Values estimated by a neural network for real and hypothetical materials.

non-crystalline Zr–Co–Si–P (39 at.% Zr, 7 at.% Co, 31 at.% Si and 23 at.% P) was studied in ML-DFT (r2SCAN) (remark: a learned potential made the glass), where its ρ equals 5.40 g/cm^3.
Within ML-r2SCAN+rVV10 with HSE06 band edges, Hg on Ag's site in AgHgGaTe3 (Cm) (remark: further charges may be stable) is found to have a (+/0) donor level above the valence band of 0.46 eV.
Within ML-DD-RSH-CAM, vanadium substituting for W in Sr<sub>3</sub>W<sub>2</sub>O<sub>9</sub> (No. 15) (remark: further charges may be stable) is found to have a (+/0) donor level above the valence band of 2.07 eV.
Ac<sub>2</sub>S<sub>3</sub> (No. 163) was studied in ML-r2SCAN and r2SCAN+rVV10, where its static k value equals 14.1.
Within ML-DFT (r2SCAN), Y<sub>12</sub>Ta<sub>4</sub>Al<sub>3</sub>Ni<sub>2</sub>Pd<sub>6</sub> (No. 67) is found to have a heat of formation of -0.50 eV/atom.
amorphous Ta61Lu33Ag6 oxynitride with 12% N was studied in ML-r2SCAN+rVV10 (remark: a learned potential made the glass), where its ρ equals 8.72 g/cm^3.
Within ML-DFT (r2SCAN), Ta2Ga4Fe3 (C2/m) is found to have a plasma energy ħω_p of 2.58 eV.
Within ML-hybrid DFT (HSE06), the (11-1) facet of Ca<sub>2</sub>Al<sub>2</sub>SiO<sub>7</sub> (No. 5) (from the bulk band edges) is found to have an ionization energy of 7.73 eV.